Learned estimates of DFT results for possibly hypothetical materials.

crystal	space group	method	E_form [eV per atom]
ordered W0.5Mo0.5Rh	Pmm2, #25	ML-DFT-r2SCAN	-0.17